CaLaAgS$_{3}$ [No. 63], (001) surface | ML-r2SCAN | surface energy per unit area 0.53 J m-2
SrAl$_{2}$S$_{4}$ [No. 70], N substituting for S (N$_{S}$) | ML-HSE06 (remark: further charges may be stable) | acceptor ionization energy (1-/0) 1.37 eV
ordered InSb$_{0.75}$P$_{0.25}$ [No. 215] | ML-r2SCAN+rVV10 | α$_{V}$/3 at 300 K 5.3 ppm/°C
Si3Mn on amorphous Al2O3 | ML-r2SCAN (remark: a learned potential made the glass; this method failed a lab check) | effective work function (EWF) 4.07 eV
BaLa$_{3}$Au$_{4}$ [No. 6] | ML-r2SCAN | ΔH$_{f}$ -0.85 eV atom⁻¹
Y3CSi [Fddd], (012) surface | ML-r2SCAN | workfunction 3.04 eV
Ir$_{3}$Mg/amorphous Al$_{2}$O$_{3}$ interface, with 7 interfacial O atoms per nm² | ML-r2SCAN (remark: a learned potential made the glass; this method failed a lab check) | effective work function (EWF) 4.83 eV
Hf6Ge4Si4SbTe [Pmm2], (110) surface | an ML model of the study of adsorption in HSE06+D4 (starting from r2SCAN's structures) | H adsorption energy (HSE06+D4) -0.68 eV
RbFe$_{3}$Al$_{6}$Si$_{6}$O$_{21}$(BO$_{3}$)$_{3}$F [No. 160], F diffusion via vacancies, ion charge: -1, path: the easiest | ML-r2SCAN+U on a learned potential's paths | E$_{m}$ 4.91 eV
monoclinic AgSCN | ML-r2SCAN | CBM effective mass 0.96 m_0
ScMnSi [C222] | ML-r2SCAN, quasi-harmonic to first order | average linear CTE at 300 K (r2SCAN) 11.3 ppm/°C
Sn$_{4}$Se$_{5}$ [No. 87] | ML-r2SCAN | free-carrier plasma frequency 3.37 eV